Task: estimate the ML-r2SCAN+rVV10 result for the CuZn(110)/ReO3(110) interface.
Answer: interfacial spacing d 1.50 Å

Task: estimate the ML-r2SCAN+rVV10 result for Cu3Au(111) on YF3(111) (β-YF3 structure).
Answer: interfacial spacing d 2.03 Å

Task: estimate the ML-r2SCAN+rVV10 result for the Ta(110)/IrO2(101) interface.
Answer: interfacial spacing d 1.21 Å

Q: What does ML-r2SCAN+rVV10 give for the Mg(0001)/ZnAl2O4(001) interface?
A: The interfacial spacing d is 1.85 Å.

Q: What does ML-r2SCAN+rVV10 give for the NiAl(110)/LaInO3(010) interface?
A: The interfacial spacing d is 1.67 Å.

Q: What does ML-r2SCAN+rVV10 give for the NiAl(110)/Nb-terminated NbB2(0001) interface?
A: The interfacial spacing d is 2.21 Å.

Task: estimate the ML-r2SCAN+rVV10 result for the Ag(001)/NaCl(001) interface.
Answer: interfacial spacing d 3.06 Å

Task: estimate the ML-r2SCAN+rVV10 result for the Ga(010)/B-terminated Ta2B(001) interface.
Answer: interfacial spacing d 1.47 Å

Task: estimate the ML-r2SCAN+rVV10 result for Cu3Au(111) on OsB2(110) (ruthenium diboride structure).
Answer: interfacial spacing d 1.82 Å

Q: What does ML-r2SCAN+rVV10 give for the K(110)/Ta2Si(101) interface?
A: The interfacial spacing d is 2.64 Å.

Task: estimate the ML-r2SCAN+rVV10 result for the Co(0001)/LiYF4(101) interface.
Answer: interfacial spacing d 2.11 Å

Task: estimate the ML-r2SCAN+rVV10 result for Ni(001) on TaSi2(10−11) (C40 structure).
Answer: interfacial spacing d 1.36 Å

Q: What does ML-r2SCAN+rVV10 give for the Ga(010)/V-terminated V3Si(001) interface?
A: The interfacial spacing d is 1.52 Å.

Task: estimate the ML-r2SCAN+rVV10 result for the TiN(001)/MgWO4(010) interface.
Answer: interfacial spacing d 2.20 Å

Q: What does ML-r2SCAN+rVV10 give for the Au(111)/Al-terminated Nb2AlC(0001) interface?
A: The interfacial spacing d is 2.12 Å.

Q: What does ML-r2SCAN+rVV10 give for Al(001) on LaScO3(010) (orthorhombic perovskite structure)?
A: The interfacial spacing d is 1.71 Å.

Task: estimate the ML-r2SCAN+rVV10 result for the Cu(111)/Sr-terminated SrMoO3(001) interface.
Answer: interfacial spacing d 3.03 Å

Q: What does ML-r2SCAN+rVV10 give for the Pt3Sn(111)/Pd-terminated PdCoO2(0001) interface?
A: The interfacial spacing d is 2.30 Å.

Task: estimate the ML-r2SCAN+rVV10 result for the Bi(0001)/PbWO4(101) interface.
Answer: interfacial spacing d 2.88 Å

Q: What does ML-r2SCAN+rVV10 give for Sb(0001) on Ti2N(111) (anti-rutile structure)?
A: The interfacial spacing d is 2.24 Å.

Task: estimate the ML-r2SCAN+rVV10 result for the Nb(110)/Ca-terminated CaZrO3(010) interface.
Answer: interfacial spacing d 2.37 Å

Task: estimate the ML-r2SCAN+rVV10 result for the Ag(001)/BaO(001) interface.
Answer: interfacial spacing d 2.84 Å

Q: What does ML-r2SCAN+rVV10 give for the Pb(111)/CeO2(110) interface?
A: The interfacial spacing d is 2.61 Å.

Task: estimate the ML-r2SCAN+rVV10 result for Al(111) on ZnWO4(010) (wolframite structure).
Answer: interfacial spacing d 1.91 Å